These calculated values have been blurred a little, so none is exact

Crystal  Symmetry  System  Theory  Migration barrier for 3D percolation [eV]
germanium dioxide (GeO2)  P4_2/mnm  nitrogen interstitial migration, rutile, singly negative  approximate r2SCAN  1.32